Properties predicted by machine learning for known or invented materials:

[ML-r2SCAN+rVV10] Sb (R-3m), dilute Cu impurity: dissolution energy from the elemental solute = 1.1 eV